Provenance: each value below was estimated by a machine-learned model emulating the named method, and none was calculated or measured. Some random noise has been added.

When an interface holding N at an areal density of 8.1 nm^-2 between Tl(0001) and Ti-ended 211 MAX-type Ti2AlN(0001) (remark: this method has passed no lab check, and failed one on pairs that react) is treated with ML-estimated r2SCAN+rVV10, the work of separation (relaxed separated slabs minus the joined interface, per unit area, with the impurity on its preferred side) is about 0.9 J/m².
The attachment energy (one extra neutral interstitial joining a neutral cluster, positive if bound) for the defect in Ge made by adding the F_i defect to a dopant-vacancy complex of composition BeV, according to ML-estimated HSE06, is 2.6 eV.
Q: What is the ML-estimated HSE06 pair binding energy (neutral charge states, negative if unbound) for a substitutional Na atom directly beside one F atom in an interstitial position in germanium? A: about 1.7 eV.
At the ML-estimated HSE06 level, the neutral-state binding energy for the Au interstitial in the first coordination shell of one H atom in an interstitial position in Ge is 1.5 eV.
Within ML-estimated r2SCAN, the interfacial segregation energy (energy at the preferred interface site, taking the semiconductor interior as zero) for the amorphous Ga0.7La0.3O1.5/Si(001) heterointerface hosting the Be-on-Si substitution (remark: an idealized interface; a learned potential made the glass) comes to -1.1 eV.
For the sequential binding energy (energy with which the preformed neutral cluster holds one further neutral interstitial) for a vacant site bordered by three N in substitutional positions in Ge (Fd-3m) after capturing an interstitial vanadium atom, the ML-estimated HSE06 value is 3.4 eV.
For reference, the ML-estimated HSE06 pair stabilization energy (energy saved by combining two neutral defects into a neutral complex) for the 1NN complex of interstitial Mo with a single Au interstitial in 4H-SiC is 2.6 eV.
For the binding energy (separated minus paired, all defects neutral) of a single C atom replacing Si in the first coordination shell of one Pt atom in an interstitial position in SiGe, ordered as zinc blende (the real alloy is random), ML-estimated HSE06 yields 0.34 eV.
Going by ML-estimated HSE06, the pair binding energy for the B-on-W substitution immediately neighbouring Cd at a site normally held by W in monolayer WSe2 (remark: all defects neutral) should be 1.5 eV.
For a system consisting of B at an interstitial site at the buried interface of Ni2Ge-covered Si(110) (remark: an idealized interface), the ML-estimated r2SCAN interface segregation energy is -3.2 eV.
For P on the Al sublattice paired with an interstitial Sc atom at nearest-neighbour distance in α-Al2O3, the binding energy (cost of moving the two defects far apart, all species neutral) at the ML-estimated HSE06 level of theory is 4.5 eV.
Q: What is the ML-estimated HSE06 defect-pair binding energy for the product of a single C interstitial falling into the V_Sn defect in SnO (remark: all defects neutral)? A: about 1.84 eV.
The short answer is that the ML-estimated r2SCAN+rVV10 work of separation (relaxed, with the impurity staying on whichever surface gives the lower energy) for Au(111) on Mo-ended rhombohedral MoB2-type MoB2(0001) with Cl at an areal density of 9.1 nm^-2 between them (remark: this method has passed no lab check, and failed one on pairs that react) is 0.35 J/m2.
Q: What is the ML-estimated r2SCAN dopant segregation energy for Ti2AlN on Si(110) with the Zr interstitial at the interface (remark: an idealized interface)? A: -2.7 eV.
For the Al interstitial at an interface site in the amorphous Nb2O5/Si(001) stack (remark: an idealized interface; a learned potential made the glass), the ML-estimated r2SCAN segregation energy (negative when the best interface site is more stable than a site inside the semiconductor) is -3.21 eV.
In this work, the energy of segregation (dopant at the optimal interface site minus dopant in the semiconductor) for an interstitial O atom at the boundary between Ge(110) and a film of VSi2 (remark: an idealized interface) at the ML-estimated r2SCAN level is -1.46 eV.
